Estimated by a model fitted to DFT

Task: estimate the ML-predicted HSE06 result for a defect pair of an interstitial fluorine atom and substitutional niobium on the aluminum site in α-alumina (R-3c).
Answer: binding energy (positive if they attract) (Fermi level at mid-gap) 1.21 eV

Q: What does ML-estimated HSE06 give for a defect pair of an interstitial beryllium atom and substitutional calcium on the silicon site in beta-silicon nitride?
A: The binding energy (positive if they attract) (between neutral defects) is 7.42 eV.

Task: estimate the ML-estimated HSE06 result for a defect pair of substitutional palladium and substitutional boron in c-silicon.
Answer: binding energy (positive if they attract) (B_Si(-1) + Pd_Si(+1) → B_Si–Pd_Si(0)) 0.45 eV

Task: estimate the surrogate HSE06 result for a defect pair of an interstitial copper atom and substitutional sodium on the hafnium site in monoclinic hafnium oxide (P2_1/c).
Answer: binding energy (positive if they attract) (Na_Hf(-3) + Cu_i(+2) → Na_Hf–Cu_i(-1)) 2.31 eV